Calculated results with some random noise added

crystal & symmetry & system & theory & remark & transition level above valence band (+2/0) [eV] \\
\hline
o-HfO$_{2}$ & Pca2$_{1}$, No. 29 & $\mathrm{O_{i}}$ center & approximate DFT-HSE06 & the host may rearrange around O_i(+2) & 0.66 \\